Throughout this document, values are a machine-learned model's estimates of what the named functional would produce, not calculations or measurements. Some random noise has been added.

For the Cu_i–Na_i center in theta-Al2O3, we find the surrogate HSE06 complex binding energy for neutral pair from neutral constituents (energy cost of separating the pair) to be 0.5 eV.
Evaluating the interfacial dopant segregation energy for YGe (CrB type) on SiGe (001) with Bi substituting for Si at the interface (remark: an idealized interface) with surrogate r2SCAN gives about -0.9 eV.
With surrogate HSE06, the binding energy of the complex (neutral defects, > 0 is attractive) for the hydrogen-bismuth pair (H_O–Bi_Sn) in tetragonal tin monoxide is 0.5 eV.
If surrogate HSE06 is used for the Zn-W pair (Zn_Ge–W_i) in diamond-cubic germanium (Fd-3m, cubic), the resulting E_bind (energy released on pairing) for neutral pair from neutral constituents is 1.7 eV.
Checked the surrogate HSE06 complex binding energy (positive means attraction) for neutral pair from neutral constituents for Zn on Si's site next to interstitial Mn in zinc-blende SiGe (F-43m, an ordered alloy) and got 1.9 eV.
[surrogate r²SCAN+rVV10] The relaxed separation work for a layer of Pd (001) on a substrate of YOF (0001) with 8.9 C atoms per square nanometre sandwiched between them (remark: this method failed a lab check: a work of adhesion's change between two substrates) is 0.5 J/m².
Here the work of separation (relaxed separated slabs minus the joined interface, per unit area, with the impurity on its preferred side) for the interface between Cu (111) and B-terminated NbB₂ (0001) containing O at an areal density of 9.3 nm^-2 (remark: this method has passed no lab check, and failed one on pairs that react) is given by surrogate r²SCAN+rVV10 as 1.4 J/m².
Question: For a nearest-neighbor Ru_{Ge}–Sn_{Ge} pair in diamond-cubic Ge (Fd-3m, no. 227), what is the pair binding energy for neutral pair from neutral constituents (energy released on pairing) in surrogate HSE06? Answer: 0.21 eV.
In the case of a film of Ni (111) on IrO₂ (110) with a sheet density of 8.8e14 Ti atoms per cm² at the interface (remark: not checked against measurements), the work of separation from surrogate r2SCAN is 2.71 J/m².
Q: What is the surrogate r²SCAN+rVV10 relaxed interfacial work of separation for the Sb (0001)/La₂SiO₅ (100) boundary decorated with B impurities at 9.5e14 cm⁻² (remark: this method failed a lab check: a work of adhesion's change between two substrates)? A: about 0.7 J/m².
Applied to the interface between Pb (111) and Nb-terminated NbB₂ (0001) containing 4.0 atoms/nm² of B (remark: this method has passed no lab check, and failed one on pairs that react), surrogate r²SCAN+rVV10 gives the interfacial work of separation as 2.7 J/m².
Using surrogate HSE06, we find that the trap binding energy (last interstitial only, all species neutral, positive if trapped) for interstitial Cr trapped by a vacancy with four B on neighbouring lattice sites in Ge is 3.8 eV.
The table lists the surrogate HSE06 binding energy for neutral defects (energy released on pairing) for F incorporated on the O sublattice paired with F in an interstitial position in B4 zinc monoxide as about 2.5 eV.
Note that the surrogate HSE06 pairing energy for neutral defects (positive means attraction) for the copper–scandium complex (Cuᵢ–Scᵢ) in cubic BAs is 0.7 eV.
For C on Mo's site next to interstitial C in 2H-MoS2 (P63/mmc), we find the surrogate HSE06 pairing energy for neutral defects (energy cost of separating the pair) to be about 3.4 eV.
